Within ML-r2SCAN+rVV10, Ca(001) on TaN(001) (rock salt structure) (remark: this method failed a lab check) is found to have a work of interfacial separation per unit area of 1.48 J/m².

orthorhombic As2 Ru1 Y3(100) (Pnma, No. 62) was studied in ML-DFT (PBEsol), where its work function equals 3.42 eV.

Within ML-DFT (r2SCAN), c-BN(110) contacted by ScGa3 is found to have an interfacial energy γ of 2.90 J/m².

Within ML-DFT (r2SCAN), trigonal O15 Pb2 Ra2 Te2 Zr2 (P312, No. 149) is found to have an electronic part of the relative permittivity (εel) of 3.83.

Within ML-RPBE, the (101) surface of YCuGe (Pnma) is found to have a N adsorption energy (RPBE) of -0.61 eV.

tetragonal Co3 V2 Zn1 (P4/mmm, No. 123) was studied in ML-DFT (r2SCAN), where its rigidity modulus equals 95 GPa.

rhombohedral Cu3 Pt1 Se3 Ta1 (R-3, No. 148) was studied in ML-DFT (r2SCAN), where its electronic dielectric permittivity εel (r2SCAN meta-GGA) equals 13.0.

A Ga atom occupying a Ti lattice site in monoclinic In2 O7 Ti2 (C2/m, No. 12) (at the allowed chemical potentials that minimize its formation energy) was studied in ML-r2SCAN with HSE06 band edges (remark: further charges may be stable), where its defect formation energy E^f for a mid-gap Fermi level equals 0.75 eV.